Predictions of a model fitted to DFT.

crystal & space group & functional & result \\
\hline
La$_5$InAl$_5$ & No. 187 & ML-r²SCAN & interband contribution to ε$_2$ at 1.25 eV 36.9 \\
SrCeN2 & P63/mmc & ML-r2SCAN shifted to the HSE06 gap & photon energy at which the direct absorption coefficient reaches 10 μm⁻¹ 2.45 eV \\